Within ML-r2SCAN+rVV10, a neutral Te vacancy in Sr₉Sb₂Te₆ in P-4m2 (Te-rich regime) is found to have a formation energy E_f of 4.55 eV.
Cu(001) on CaTiO3(001) (orthorhombic perovskite structure) was studied in ML-r2SCAN+rVV10 with HSE06 band edges, where its Schottky barrier height for electrons equals 0.22 eV.
Within ML-r2SCAN+U, Y₂SRuO₇ in Imma is found to have a formation energy of -2.52 eV/atom.
The (111) facet of Cu₅O in C2/m was studied in ML-RPBE, where its RPBE ΔE_ads(*C) equals 3.15 eV.
Ti₂B₂N in P-6m2 was studied in ML-r²SCAN, where its intraband plasma energy at the r2SCAN level equals 4.04 eV.
Mg vacancy migration in ordered Cd₀.₂₅Mg₀.₇₅Se in P-43m (ion charge: 2, path: the easiest) was studied in ML-HSE06 on a learned potential's paths, where its activation barrier for hopping equals 0.88 eV.
Within ML-r2SCAN+rVV10, PbCd₂SrBr₈ in P2/m is found to have a mh* of 1.57 m0.
Substitutional Li on the Be site in beryllium selenide (BeSe) in F-43m was studied in ML-DD-RSH-CAM (remark: further charges may be stable), where its (0/-) level relative to the valence band maximum equals 0.50 eV.
BaO (100) on cubic CdSe (111)A was studied in ML-r2SCAN+rVV10 (remark: this method failed a lab check), where its interface separation energy equals 0.76 J m⁻².
The (11-2) surface of Na2Mg3Cd2GeSe5S3 in C2 was studied in ML-r²SCAN, where its surface formation energy equals 0.43 J m⁻².
Within ML-r²SCAN, the (111) facet of zeta-Fe2N-type tungsten hemicarbide is found to have a work function Φ of 4.22 eV.
Within ML-DD-RSH-CAM, substitutional N on the O site in barium magnesium tantalum oxide (Ba₃MgTa₂O₉) in P-3m1 (remark: further charges may be stable) is found to have a (+/0) level relative to the valence band maximum of 2.23 eV.
Within ML-r2SCAN+U on a learned potential's paths, S vacancy migration in BaGeO₆S in P2₁ (ion charge: 3, path: the easiest) is found to have an activation barrier for hopping of 1.93 eV.
In₃O₅ in Cmcm was studied in ML-r2SCAN0 (remark: without LO-TO splitting), where its highest optical phonon frequency at Γ equals 739 cm^-1.
amorphous Si54B34Na12 oxide was studied in ML-r²SCAN (remark: a learned potential made the glass), where its static relative permittivity equals 4.33.
germanium-tellurium-selenium glass (45 at.% Ge, 18 at.% Te and 37 at.% Se) was studied in ML-r2SCAN+rVV10 (remark: a learned potential made the glass), where its energy of formation equals -0.07 eV/atom.
Within ML-HSE, OsMg₂H₄ in P-1 is found to have an electronic contribution to the dielectric constant of 5.64.
Rh₃CoHf₄ in P4/mmm was studied in ML-r²SCAN, where its plasma energy equals 4.76 eV.
Within an ML model of a dielectric-dependent hybrid + spin-orbit coupling, the β-(AlₓGa₁₋ₓ)₂O₃ (x = 0.375)/β-Al₁.₅In₀.₂₅Ga₀.₂₅O₃ heterojunction, (010) orientation, at the in-plane lattice constant of β-Ga₂O₃ (remark: this method failed a lab check) is found to have a hole barrier from β-Al₀.₇₅Ga₁.₂₅O₃ into β-Al₁.₅In₀.₂₅Ga₀.₂₅O₃ of 0.21 eV.
Within ML-HSE, C17H14CoN2O4 in P-1 is found to have a predicted band gap of 3.10 eV.
Mg-Al-O glass (cation ratio Mg:Al = 70:30) was studied in ML-r²SCAN (remark: a learned potential made the glass), where its predicted bandgap with tail states equals 3.48 eV.
YNaSe₂ in R-3m was studied in ML-r²SCAN, where its high-frequency dielectric constant ε∞ (r2SCAN) equals 5.38.
Within an ML model of the study of a defect (r2SCAN+rVV10, against HSE06's band edges), substitutional P on the Se site in zinc aluminum selenide (ZnAl₂Se₄) in P-3m1 (remark: further charges may be stable) is found to have a defect formation energy (DFE) with EF at the center of the band gap, under defect-favoring growth conditions of 0.64 eV.
single-layer SnS supported on Zn (10-10) was studied in ML-r2SCAN+rVV10, where its unrelaxed W_sep equals 0.52 J m⁻².
Within ML-HSE06 + spin-orbit coupling, the In₀.₅Al₀.₁₂₅Ga₀.₃₇₅As/InₓGa₁₋ₓAs (x = 0.5625) heterojunction, (001) orientation, at the in-plane lattice constant of Hg₀.₃₇₅Cd₀.₆₂₅S (remark: this method failed a lab check) is found to have an electron barrier from In₀.₅Al₀.₁₂₅Ga₀.₃₇₅As into In₀.₅₆₂₅Ga₀.₄₃₇₅As of -0.15 eV.
Interstitial S in BaS in Fm-3m was studied in ML-HSE (remark: further charges may be stable), where its (+/0) level relative to the valence band maximum equals 0.34 eV.
bilayer ReSeO was studied in ML-r2SCAN+rVV10 (remark: this method failed a lab check), where its separation work equals 0.336 J m⁻².
Within ML-r2SCAN+rVV10, Ni (111)/B-ended AlB₂ (10−14) (remark: this method failed a lab check) is found to have a work of interfacial separation per unit area of 3.78 J m⁻².
InAl₅Zr₁₈N₁₃ in P6₃/mmc was studied in ML-r²SCAN, where its predicted band gap equals 0.00 eV.
InMn₄Bi₃O₁₄ in R32 was studied in ML-r2SCAN+U, where its predicted band gap equals 1.31 eV.
a PdGa/β-Ga₂O₃ (-201) Schottky contact was studied in ML-r2SCAN with HSE06 band edges (remark: this method failed a lab check), where its Schottky barrier height for electrons equals 0.68 eV.
Within ML-r²SCAN, a neutral O vacancy in Pb2La4HfO12 in C2 (O-rich) is found to have a formation energy E_f of 2.06 eV.